Estimates for ideal, clean interfaces

a film of rutile RuO2(100) on cubic CdF2(110) was studied in ML-r2SCAN+rVV10 (remark: this method failed a lab check: work of separation), where its interface separation energy equals 1.09 J m⁻².
a film of cubic Nb3Ge(111) on rhombohedral KLaS2(0001) was studied in ML-r2SCAN+rVV10 (remark: this method failed a lab check: work of separation), where its interface separation energy equals 0.43 J m⁻².